1. Au1 Hf2 Ir2 in P4/mbm, neutral Ir vacancy, Ir-rich chemical potentials: ML-DFT-r2SCAN defect formation enthalpy ΔHf 1.85 eV
2. C2 Cs2 O4 in Pbam, neutral O vacancy, O-rich chemical potentials: ML-r2SCAN+U defect formation enthalpy ΔHf 4.36 eV
3. Y2Mg3Ir9 in Cmcm, neutral Y vacancy, Y-rich: ML-DFT-r2SCAN defect formation enthalpy ΔHf 4.70 eV
4. C4H4Li2O6 in P2_1/c, neutral Li vacancy, Li-rich chemical potentials: ML-r2SCAN+rVV10 defect formation enthalpy ΔHf 5.67 eV
5. Fe9 La1 Pt4 in I4/mcm, neutral Pt vacancy, Pt-rich chemical potentials: ML-DFT-r2SCAN defect formation enthalpy ΔHf 2.21 eV
6. Co6 N26 Ti21 Y6 in P3m1, neutral N vacancy, N-rich chemical potentials: ML-DFT-r2SCAN defect formation enthalpy ΔHf 1.66 eV
7. Nb4 O4 Ra1 in P-4, neutral O vacancy, O-rich chemical potentials: ML-DFT-r2SCAN defect formation enthalpy ΔHf 5.73 eV
8. Al1 La1 Y1 Zn1 in F-43m, neutral Al vacancy, Al-rich chemical potentials: ML-DFT-r2SCAN defect formation enthalpy ΔHf 1.60 eV
9. Mn2 Si2 Th1 in I4/mmm, neutral Si vacancy, Si-rich chemical potentials: ML-DFT-r2SCAN defect formation enthalpy ΔHf 2.93 eV
10. Y4Sc3S8 in I4/mmm, neutral Sc vacancy, Sc-rich: ML-DFT-r2SCAN defect formation enthalpy ΔHf 0.97 eV
11. Hf1 O2 in P-3m1, neutral O vacancy, O-rich chemical potentials: ML-r2SCAN+rVV10 defect formation enthalpy ΔHf 6.68 eV
12. Os2CoAl in Fm-3m, neutral Os vacancy, Os-rich: ML-DFT-r2SCAN defect formation enthalpy ΔHf 0.88 eV
13. Al1 In3 P4 in R-3c, neutral P vacancy, P-rich chemical potentials: ML-DFT-r2SCAN defect formation enthalpy ΔHf 2.69 eV
14. Mn2 O4 Sn1 in Fd-3m, neutral Sn vacancy, Sn-rich chemical potentials: ML-DFT-r2SCAN defect formation enthalpy ΔHf 5.11 eV
15. O1 Se1 Sr1 Zn1 in Cmcm, neutral Zn vacancy, Zn-rich chemical potentials: ML-DFT-r2SCAN defect formation enthalpy ΔHf 3.47 eV
16. Mn7 O8 in Fm-3m, neutral O vacancy, O-rich chemical potentials: ML-r2SCAN+U defect formation enthalpy ΔHf 4.22 eV
17. N1 Sc1 Ti1 in Pmc2_1, neutral N vacancy, N-rich chemical potentials: ML-DFT-r2SCAN defect formation enthalpy ΔHf 4.80 eV
18. CrMn5Co2 in I4/mmm, neutral Cr vacancy, Cr-rich: ML-DFT-r2SCAN defect formation enthalpy ΔHf 1.79 eV
19. SrZnAl in P63/mmc, neutral Zn vacancy, Zn-rich: ML-DFT-r2SCAN defect formation enthalpy ΔHf 1.15 eV
20. Ca1 Rh1 Si1 in Pnma, neutral Rh vacancy, Rh-rich chemical potentials: ML-DFT-r2SCAN defect formation enthalpy ΔHf 2.41 eV
21. Mg2 O4 Ti1 in Fd-3m, neutral O vacancy, O-rich chemical potentials: ML-DFT-r2SCAN defect formation enthalpy ΔHf 6.89 eV
22. Sr2Pt2O7 in Fd-3m, neutral O vacancy, O-rich: ML-DFT-r2SCAN defect formation enthalpy ΔHf 0.80 eV
23. Mg1 Ni6 O11 in Pnma, neutral O vacancy, O-rich chemical potentials: ML-DFT-r2SCAN defect formation enthalpy ΔHf 1.13 eV
24. PbSe2 in Pa-3, neutral Se vacancy, Se-rich: ML-r2SCAN+rVV10 defect formation enthalpy ΔHf 0.49 eV